Machine-learning estimates, not calculations

formula, symmetry, case, method, remark, result
m-ZrO2, -, nearest-neighbor pair of W in place of one Zr atom and Be on the Zr site, estimated HSE06, -, stabilization energy of the pair in Be_Zr(+1) + W_Zr(+2) → Be_Zr–W_Zr(+3) 0.19 eV
monoclinic HfO2, -, complex of a single As atom replacing O and In occupying one Hf site at nearest-neighbour separation, ML-HSE06, -, binding energy when E_F lies at mid-gap 0.17 eV
hexagonal BN, -, first-neighbour pair formed by the B_i defect and substitutional Re on the B site, ML-HSE06, -, energy gain upon Re_B(0) + B_i(-1) → Re_B–B_i(-1) 4.51 eV
HfSiO4, I41/amd, "+2 state of Fe in interstitial configuration, zircon-type", ML-HSE06, -, hopping barrier for long-range diffusion 0.67 eV
zinc-blende GaSb, -, Fe at an interstitial site as a nearest neighbour of the Nb-on-Ga substitution, ML-HSE06, -, Fermi-level-dependent binding energy at the valence band's top 0.18 eV
BeO, P63mc, "Cu migration by the interstitial mechanism, wurtzite, charge -1", surrogate r2SCAN, -, migration barrier 0.68 eV
4H-SiC, P63mc, Be_Si-Sn_Si complex, ML-estimated HSE06, shallow levels aren't counted, E(-1/-2) − E_VBM 1.19 eV
β-Ga2O3, -, Ti occupying one Ga site with one Ni atom in place of a host Ga atom as its nearest neighbour, ML-predicted HSE06, -, complex binding energy for total charge +1 0.03 eV
α-quartz SiO2, P3221, interstitial fluorine beside calcium substituting for silicon, surrogate HSE06, -, binding energy (Fermi level at mid-gap) -0.26 eV
"Hf0.5Zr0.5O2 in hafnia's polar orthorhombic form, with Hf and Zr in alternate (001) planes", -, Cu at a site normally held by Hf in the first coordination shell of substitutional La on the Zr site, estimated HSE06, -, "complex binding energy, Cu_Hf(-1) + La_Zr(-1) → Cu_Hf–La_Zr(-2) 0.61 eV"
GaN, P63mc, "Nb_Ga with a neighbouring V_Ga [-1], wurtzite", ML-estimated r2SCAN, -, hopping barrier for long-range diffusion 2.63 eV
β-Si3N4, -, "B on interstitial sites, q = +3", ML-HSE06, -, hopping barrier for long-range diffusion 0.69 eV
wurtzite AlN, P63mc, Hf_Al-Mn_Al pair, ML-estimated HSE06, -, binding energy (positive if they attract) (Hf_Al(0) + Mn_Al(-1) → Hf_Al–Mn_Al(-1)) 0.55 eV
hexagonal La2O3, P-3m1, I_O-Y_La pair, estimated HSE06, -, binding energy (positive if they attract) (I_O(+3) + Y_La(0) → I_O–Y_La(+3)) 0.6 eV
diamond-cubic Ge, Fd-3m, "complex of carbon on the germanium site and an extra, interstitial nitrogen atom", surrogate HSE06, shallow levels aren't counted, CBM-referenced depth of ε(+1/0) 0.52 eV
Si-I, -, "extra, interstitial chlorine atom paired with a lithium atom at an interstitial site", ML-HSE06, -, binding energy (positive if they attract) (Cl_i(0) + Li_i(+1) → Cl_i–Li_i(+1)) 0.36 eV
cubic GaAs, -, Zr substituting for Ga beside As on the Ga site, estimated HSE06, -, reaction energy gain for As_Ga(0) + Zr_Ga(+1) → As_Ga–Zr_Ga(+1) 0.24 eV
zinc-blende GaP, -, 0 state of C_P + V_P complex, estimated r2SCAN, -, activation energy for migration 2.67 eV
zinc-blende ZnSe, -, copper replacing a zinc atom paired with magnesium replacing a zinc atom, ML-predicted HSE06, -, energy gain upon Cu_Zn(0) + Mg_Zn(0) → Cu_Zn–Mg_Zn(0) 0.1 eV
MoS2, P63/mmc, "mobile interstitial I in the +1 charge state, bulk 2H", surrogate r2SCAN, -, kinetic barrier to long-range diffusion 0.71 eV
InGaZnO4, P2/m, "Ge_Ga substitution paired with W in place of one In atom, an ordered alloy", ML-predicted HSE06, -, defect-pair binding energy for Ge_Ga(+1) + W_In(+2) → Ge_Ga–W_In(+3) -0.61 eV
diamond, -, B_C-H_i pair, estimated HSE06, -, binding energy (Fermi level at the valence band's top) 2.07 eV
θ-Al2O3, -, interstitial C next to interstitial O, estimated HSE06, -, binding energy (positive if they attract) (C_i(0) + O_i(0) → C_i–O_i(0)) 2.68 eV
"SiGe, ordered as zinc blende (the real alloy is random)", -, Mn at an interstitial site in the first coordination shell of one Sc atom in place of a host Ge atom, surrogate HSE06, -, binding energy (positive if they attract) (between neutral defects) 1.6 eV
cubic In2O3, -, substitutional Li on the In sublattice next to Zn replacing an In atom, ML-predicted HSE06, -, fixed-charge binding energy (q = +1) 1.4 eV
zincite (ZnO), -, Li_i defect adjacent to the Zn_i defect, surrogate HSE06, shallow levels aren't counted, energy of the +3/+1 transition above the valence band top 2.28 eV
CdTe, -, "P in interstitial configuration, q = 0, zinc-blende", estimated r2SCAN, -, migration barrier 0.51 eV
cubic BAs, F-43m, Te on As's site next to interstitial H, ML-estimated HSE06, -, reaction energy gain for Te_As(+1) + H_i(0) → Te_As–H_i(+1) 0.1 eV
tetragonal rutile SnO2, -, complex of a S atom occupying an O site and a H atom at an interstitial site, ML-estimated HSE06, -, reaction energy gain for S_O(+6) + H_i(+1) → S_O–H_i(+7) -1.47 eV
fluorite CeO2, -, substitutional Zn on the Ce site immediately neighbouring Sr substituting for Ce, ML-predicted HSE06, -, fixed-charge binding energy for Sr_Ce(-2) + Zn_Ce(-2) → Sr_Ce–Zn_Ce(-4) -0.12 eV